| Compound | Space group | Functional | Shear modulus [GPa] |
|---|---|---|---|
| CuGa7 | Fm-3m | ML-r2SCAN meta-GGA | 11 |